rhombohedral HfSeO (R3m), O–Se antisite pair, charge: 0 | ML-r²SCAN+rVV10 | energy required to interchange two atoms on nearby lattice sites 1.90 eV
crystalline Ni3Ag on a-SiO2 | ML-DFT (r2SCAN) (remark: a learned potential made the glass) | unrelaxed interfacial separation energy per unit area 0.44 J/m^2
film of γ-Sr2GeSe4(010) on hexagonal MoSe2(0001) | ML-r²SCAN+rVV10 with HSE06 band edges | barrier height for holes going from the film to the substrate 0.32 eV
cubic LiTaNi2 (221) (Fm-3m) | ML-DFT (r2SCAN) | electron work function 3.79 eV
cubic NiAu (Pm-3m), neutral missing Au atom (VAu), in the gold-rich limit | ML-DFT (r2SCAN) | ΔEf 1.00 eV
Si-Ta-Y-O-N glass (cation ratio Si:Ta:Y = 75:18:7, N/(N+O) = 0.39) | ML-DFT (r2SCAN) (remark: a learned potential made the glass) | formation energy per atom (ΔEf) -2.14 eV/atom
tetragonal BeSiAs2 (I-42d), Ga substituting for Si (GaSi), under the most favorable growth conditions for the defect | ML-r²SCAN with HSE06 band edges (remark: further charges may be stable) | formation energy for EF in the middle of the band gap -0.15 eV
Ga–Y–Si–N glass (31 at.% Ga, 23 at.% Y, 21 at.% Si and 25 at.% N, 3.048 g/cm3) | ML-DFT (r2SCAN) (remark: a learned potential made the glass) | static relative permittivity εr 17.6